# A fitted model's guesses for materials that may not exist (not first-principles results)

Q: What does ML-r2SCAN+U give for CaMn2O4 (space group Pbcm) (at 300 K)?
A: The lattice thermal conductivity in 100 nm grains is 4.5 W/(m K).

Q: What does ML-r2SCAN+rVV10 give for Cu₂CdSnTe₂S₂ (space group Fmm2, #42) (300 K)?
A: The lattice thermal conductivity in 100 nm grains is 1.91 W/(m K).

Q: What does ML-r2SCAN+U give for KCrV₂O₇ (space group P2/c, #13) (300 K)?
A: The lattice thermal conductivity in 100 nm grains is 3.09 W/(m K).

Task: estimate the ML-r2SCAN+U result for AlVNbO₆ (space group P4₂nm, #102) (300 K).
Answer: lattice thermal conductivity in 100 nm grains 4.9 W/(m K)

Task: estimate the ML-r2SCAN result for NdSm2MoIO6 (space group P-1) (at 300 K).
Answer: lattice thermal conductivity in 100 nm grains 2.29 W/(m K)

Q: What does ML-r2SCAN give for TiGe₆Pt₂S₁₂ (space group P3̄m1, #164) (300 K)?
A: The lattice thermal conductivity in 100 nm grains is 3.61 W/(m K).

Q: What does ML-r2SCAN give for SrZr(YO₃)₂ (space group Cc, #9) (300 K)?
A: The lattice thermal conductivity in 100 nm grains is 2.63 W/(m K).

Task: estimate the ML-r2SCAN+U result for Mn₃(NO₄)₂ (space group P1, #1) (300 K).
Answer: lattice thermal conductivity in 100 nm grains 1.91 W/(m K)

Task: estimate the ML-r2SCAN result for BaAg₂GeS₄ (space group I222, #23) (300 K).
Answer: lattice thermal conductivity in 100 nm grains 0.65 W/(m K)

Task: estimate the ML-r2SCAN+rVV10 result for Tm₂Mg₂ZnHgSe₄S₃ (space group I4̄2m, #121) (300 K).
Answer: lattice thermal conductivity in 100 nm grains 1.24 W/(m K)

Q: What does ML-r2SCAN give for BScTeO₆ (space group P3̄1c, #163) (300 K)?
A: The lattice thermal conductivity in 100 nm grains is 7.0 W/(m K).

Task: estimate the ML-r2SCAN result for NaCr₃S₅ (space group C2/m, #12) (300 K).
Answer: lattice thermal conductivity in 100 nm grains 3.51 W/(m K)